compound, space group, system, functional, formation energy [eV]
Ni14MnV, #123, "neutral vacant vanadium site (Va_V), V-rich regime", ML-r2SCAN, 2.51
NiSc3Si3, #12, "neutral vacant Sc site (Va_Sc), Sc-rich regime", ML-r2SCAN, 3.52
NiFe2MnN, #123, "neutral vacant N site (Va_N), N-rich regime", ML-r2SCAN, 0.93
I2CrO4, #5, "neutral vacant O site (Va_O), O-rich regime", ML-r²SCAN+rVV10, 1.62
MnNdO2, #166, "neutral vacant O site (Va_O), O-rich regime", ML-r2SCAN, 5.59
Bi8Sc5Se8S3, #38, "neutral vacant S site (Va_S), S-rich regime", ML-r2SCAN, 2.88
Sr5In4Te4S7, Imm2, "neutral Sr vacancy, Sr-rich", ML-r²SCAN+rVV10, 6.63
LaNbAl5C6, Cmcm, "neutral La vacancy, La-rich", ML-r²SCAN+rVV10, 5.04
Zn3P4S, #33, "neutral vacant S site (Va_S), S-rich regime", ML-r2SCAN, 3.61
Ca2Zn12Pt7, P-6, "neutral Zn vacancy, Zn-rich", ML-r2SCAN, 1.03
Ba3Ca4Co2Ge2, Ama2, "neutral Ba vacancy, Ba-rich", ML-r2SCAN, 1.14
AlTeO4H, #11, "neutral vacant O site (Va_O), O-rich regime", ML-r²SCAN+U, 3.21
SrSi(BO3)2, R-3, "neutral O vacancy, O-rich", ML-r²SCAN+rVV10, 6.52
In2Ba3Se6, #12, "neutral vacant Se site (Va_Se), Se-rich regime", ML-r²SCAN+rVV10, 1.79
TiPt5Sb, P4/mmm, "neutral Pt vacancy, Pt-rich", ML-r2SCAN, 0.78
Al3Ir4FeY2, #115, "neutral vacant Ir site (Va_Ir), Ir-rich regime", ML-r2SCAN, 2.08
BiAgCs4Te, #160, "neutral vacant Te site (Va_Te), Te-rich regime", ML-r2SCAN, 3.52
Nb6RbS8, #147, "neutral vacant S site (Va_S), S-rich regime", ML-r²SCAN+rVV10, 3.90
phosphorus oxynitride, #9, "neutral vacant O site (Va_O), O-rich regime", ML-r²SCAN+U, 3.80
Be2As2Te, #1, "neutral vacant Be site (Va_Be), Be-rich regime", ML-r2SCAN, 2.05
GeTa4O12, #82, "neutral vacant O site (Va_O), O-rich regime", ML-r2SCAN, 3.74
NpScCsS5, #63, "neutral vacant S site (Va_S), S-rich regime", ML-r²SCAN+rVV10, 0.94
Ba7Sb8O24, #221, "neutral vacant O site (Va_O), O-rich regime", ML-r2SCAN, 2.58
Cs4CdCo3Pt3O12(AsO4), P21, "neutral O vacancy, O-rich", ML-HSE06, 1.17
PtLa3N, #62, "neutral vacant N site (Va_N), N-rich regime", ML-r2SCAN, 3.43
Y8As7N, #216, "neutral vacant Y site (Va_Y), Y-rich regime", ML-r2SCAN, 5.72
Hf2PdO6, #29, "neutral vacant Hf site (Va_Hf), Hf-rich regime", ML-r2SCAN, 14.76
Dy2CdO4, Fd-3m, "neutral O vacancy, O-rich", ML-r²SCAN+rVV10, 5.25
TiGeTe4, Cmc21, "neutral Te vacancy, Te-rich", ML-r²SCAN+rVV10, 1.22
SrCu2N2, P4/nmm, "neutral Sr vacancy, Sr-rich", ML-r2SCAN, 4.74
gallium vanadate, #63, "neutral vacant O site (Va_O), O-rich regime", ML-r²SCAN+rVV10, 4.83
AlGaAg2Te4, #82, "neutral vacant Te site (Va_Te), Te-rich regime", ML-r²SCAN+rVV10, 2.52